Approximate values from a learned model for real and hypothetical materials (not simulated directly)

[ML-r²SCAN+rVV10] Ga3In4Al9Sb12As4 (Cc, #9): estimated band-gap energy = 1.01 eV
[ML-r²SCAN] RuAc2N4 (Ibam, #72), (010) facet: work function = 2.41 eV
[an ML model of a dielectric-dependent hybrid+SOC] LaxBi1−xScO3 (x = 0.5)/BaxSr1−xTiO3 (x = 0.5) grown on PbTiO3(001) (remark: this method failed a lab check): conduction-band offset (second layer minus the first layer) = -1.22 eV
[ML-r²SCAN] HgK4F6 (P-62c, #190): valence-band hole effective mass = 15.4 m_e
[ML-r²SCAN] La17Lu2Se3S2 (P4/mbm): B0 = 40.1 GPa
[an ML model of a learned potential] amorphous As66Ta27Y7 oxynitride with 26% N: mass density = 5.24 g/cc
[ML-r²SCAN] NdScO3 (neodymium scandate) (P1, #1), paired Nd-on-Sc and Sc-on-Nd antisites, charge: 0: swap energy ΔE_swap for two nearby atoms = 2.04 eV
[ML-r²SCAN0] Rb3Sr2W2O8(AsO4) (P21/m): electronic dielectric constant = 2.53
[ML-r²SCAN] Co (P63/mmc), dilute Ba solute: dissolution energy from the elemental solute = 5.78 eV
[ML-r²SCAN+rVV10 with HSE06 band edges] ZnP2 (zinc diphosphide) (Pna2_1, #33), Cu_P (remark: further charges may be stable): trap level Et − Ev (-1/0) = 1.10 eV
[ML-r²SCAN] Pd4Fe2SeS3 (Cm, #8): unscreened plasma frequency = 1.70 eV
[ML-r²SCAN] Y6Pd5O12 (P2/m, #10): B0 = 137 GPa
[ML-r²SCAN] AsMn (C2/m, #12), paired Mn-on-As and As-on-Mn antisites, charge: 0: swap energy ΔE_swap for two nearby atoms = 3.12 eV
[ML-r²SCAN with HSE06 band edges] Nd2C3O9 (I2_13, #199), O_i (remark: further charges may be stable; 4f levels left out): trap level Et − Ev (0/+1) = 1.73 eV
[an ML model of the study of a defect (r²SCAN+rVV10, against HSE06's band edges)] SnCdAgLiSe4 (I-4, #82), N_Se (remark: further charges may be stable): formation energy of the defect with the Fermi level at mid-gap, under growth conditions that favour it = 3.54 eV
[ML-HSE06+SOC] InxAl1−xAs (x = 0.5625)/InP grown on GaSb(001) (remark: this method failed a lab check): valence-band offset (first layer minus the second layer) = 0.15 eV
[ML-r²SCAN+rVV10] monolayer Sb2Te3 on TaC(100): unrelaxed work of separation W_sep = 0.75 J/m^2
[ML-r²SCAN] Ti14Sb23Te3Se14 (Cmmm): G = 37.0 GPa
[ML-r²SCAN and r²SCAN+rVV10] SrCaPo2 (R-3m): electronic dielectric constant = 6.46
[ML-r²SCAN+rVV10] melt-quenched amorphous Ge19Si22Te59 (at.%) (remark: a learned potential made the glass): formation energy per atom = 0.05 eV/atom
[an ML model of a learned potential] melt-quenched amorphous Si0.44Sc0.33Al0.23O1.15N0.38: mass density = 3.06 g/cc
[ML-r²SCAN+rVV10] melt-quenched amorphous Y0.51Si0.4P0.09O1.66N0.09 (remark: a learned potential made the glass): formation energy per atom = -3.32 eV/atom
[ML-r²SCAN] Ag6IrF12 (R-3): estimated band-gap energy = 0.00 eV
[ML-r²SCAN with hybrid band edges] amorphous TixHf1−xO2 (x = 0.8) in contact with InP (remark: a learned potential made the glass; this method failed a lab check): conduction-band offset ΔEc (insulator relative to the semiconductor) = 1.36 eV